Surrogate-model predictions

- monoclinic MoO2(100)/rhombohedral MoS2(0001): ML-estimated r2SCAN+rVV10 (remark: this method failed a lab check: work of separation) ideal work of separation (W_sep) 0.58 J m-2
- ZrTe(10-10)/SrN2O6(110): ML-estimated r2SCAN+rVV10 (remark: this method failed a lab check: work of separation) ideal work of separation (W_sep) 0.27 J m-2
- Mo(110)/SnS2(0001): ML-estimated r2SCAN+rVV10 (remark: this method failed a lab check: work of separation) ideal work of separation (W_sep) 3 J m-2
- P-3m1 Ta2C(01-11) on Cmc21 ZrGeTe4(010): ML-estimated r2SCAN+rVV10 (remark: this method failed a lab check: work of separation) ideal work of separation (W_sep) 1.35 J m-2